Estimates, from a fitted model

Columns: ML-estimated formation energy [eV/atom]; ML-estimated Debye characteristic temperature [K]
YBrO (Pmmn) is -3.30 250
ReP2 is -0.47 530
MnSn2S4 is -0.65 230
Lu20Fe11 is -0.11 200
SiP3Cl13 is -0.92 160
AgIr2 is 0.23 310
Si2Pt (Cmcm) is -0.44 360
Tb6Eu2S3O9 is -3.52 340
ZrGe is -0.92 420
OTe is -0.81 220
BaAu3 is -0.49 140
FeN0.8645C0.0455 is -0.20 500
W3O2 is -0.76 330
Ta2Cd2S7 is -0.90 230
ZnN6 is 0.52 260
CaSi3 is -0.29 510